Estimated by a model fitted to DFT

compound, method, remark, work of separation W_sep [J/m²]
P63/mmc Ta2GaC(0001) on Cmc21 SrBi2Ta2O9(100), estimated r²SCAN+rVV10, this method failed a lab check: work of separation, 4.02